Estimates for ideal, clean interfaces

With estimated r2SCAN+rVV10, we obtain for I4/mcm Hf2Si(101) on I4/mmm VNi3(001) a work of interfacial separation of 4.08 J/m2.